Estimated by a model fitted to DFT

When K(110) on O-ended PdCoO2(0001) (delafossite structure) is calculated with ML-predicted r²SCAN+rVV10 (remark: this method has passed no lab check, and failed one on pairs that react), the interfacial cleavage energy is 2.74 J/m^2.